At the ML-GGA-PBEsol level, CaAgGe (space group Pnma) shows an E_f of -0.50 eV per atom.

At the ML-HSE level, SrNb2O6 (space group Cmmm) shows an E_f of -2.90 eV per atom.